Rough figures, taken from calculations and perturbed at random

{"compound": "HfO₂", "space_group": "Pca2₁, No. 29", "system": "interstitial hydrogen atom paired with the oxygen self-interstitial", "method": "approximate hybrid DFT (HSE06)", "binding energy (Hᵢ (q = -1) + Oᵢ (q = -2) ⇌ (Hᵢ-Oᵢ) (q = -3), positive means attraction) [eV]": 0.39}
{"compound": "α-Al₂O₃", "system": "lanthanum at the aluminum position paired with zirconium at the aluminum position", "method": "approximate hybrid DFT (HSE06)", "double donor level (2+/+) above E_v [eV]": 0.59}